Estimates for ideal, clean interfaces

TiB(001) grown on MgSiAs$_2$(101)
functional: estimated r2SCAN+rVV10
remark: this method failed a lab check: work of separation
separation work: 2.46 J m⁻²

Ta(110) on Al-ended V2AlC(0001) (211 MAX structure)
functional: estimated r2SCAN+rVV10
remark: this method has passed no lab check, and failed one on pairs that react
ideal work of separation (W$_{sep}$): 4 J m⁻²

Pt$_2$Si(112) grown on SnF$_3$(111)
functional: estimated r2SCAN+rVV10
remark: this method failed a lab check: work of separation
separation work: 0.7 J m⁻²

Ir$_3$Si$_4$(100) grown on Cu$_2$ZnGeSe$_4$(001)
functional: estimated r2SCAN+rVV10
remark: this method failed a lab check: work of separation
separation work: 1.23 J m⁻²

SnSe(010) (Cmcm) grown on Si(110)
functional: estimated r2SCAN+rVV10
separation work: 1.06 J m⁻²

Im-3m V(100) on F-43m CdTe(100)
functional: estimated r2SCAN+rVV10
remark: this method failed a lab check: work of separation
separation work: 2.04 J m⁻²

Cmm2 V2MoO8(010) on Fm-3m AgBr(110)
functional: estimated r2SCAN+rVV10
separation work: 0.87 J m⁻²

In(001) grown on RuGa$_2$(001)
functional: estimated r2SCAN+rVV10
remark: this method failed a lab check: work of separation
separation work: 2.01 J m⁻²